Estimates from a network trained on simulations for possibly hypothetical materials (not simulated directly):

crystal  theory  remark  estimated optical band gap Eg from the Tauc plot [eV]
glassy GeSiSe (atomic ratio Ge:Si:Se = 43:5:52)  ML-r²SCAN with HSE06's shift  a learned potential made the glass; this method failed a lab check  0.99
amorphous Hf56Si36Al8 oxide  ML-r²SCAN with HSE06's shift  a learned potential made the glass; this method failed a lab check  5.86
amorphous As55Ge9Ga3Te33  ML-r²SCAN with HSE06's shift  a learned potential made the glass; this method failed a lab check  0.70
amorphous Al46Ti42Hf12 oxide  ML-r²SCAN with HSE06's shift  a learned potential made the glass; this method failed a lab check  4.24
glassy InGeSbSe (atomic ratio In:Ge:Sb:Se = 14:11:39:36)  ML-r²SCAN with HSE06's shift  a learned potential made the glass; this method failed a lab check  0.37
glassy B–Si–Lu–O–N (18.1 at.% B, 18.1 at.% Si, 4.9 at.% Lu, 34.7 at.% O and 24.1 at.% N)  ML-r²SCAN with HSE06's shift  a learned potential made the glass; this method failed a lab check  4.97
glassy Ta–B–Ti–O (18.6 at.% Ta, 10.9 at.% B, 2.6 at.% Ti and 67.9 at.% O)  ML-r²SCAN with HSE06's shift  a learned potential made the glass; this method failed a lab check  4.64
glassy Nb–Ti–La–O (15.4 at.% Nb, 9.3 at.% Ti, 7.4 at.% La and 68 at.% O)  ML-r²SCAN with HSE06's shift  a learned potential made the glass; this method failed a lab check  4.28
glassy Si–Bi–O (26.1 at.% Si, 8.7 at.% Bi and 65.2 at.% O)  ML-r²SCAN with HSE06's shift  a learned potential made the glass; this method failed a lab check  4.70
glassy Ta–Zr–Hf–La–O (15.2 at.% Ta, 9.9 at.% Zr, 4.3 at.% Hf, 1.6 at.% La and 68.9 at.% O)  ML-r²SCAN with HSE06's shift  a learned potential made the glass; this method failed a lab check  4.82
glassy Si–Al–W–O (25 at.% Si, 6.8 at.% Al, 2 at.% W and 66.2 at.% O)  ML-r²SCAN with HSE06's shift  a learned potential made the glass; this method failed a lab check  5.24
amorphous Hf42Si39Ti10Ge9 oxide  ML-r²SCAN with HSE06's shift  a learned potential made the glass; this method failed a lab check  4.57